## Sc4Zr2Br (001) (No. 139)
ML-r²SCAN results
work function: 3.22 eV

## TiW2O6 (010) (No. 31)
ML-r²SCAN results
work function: 5.04 eV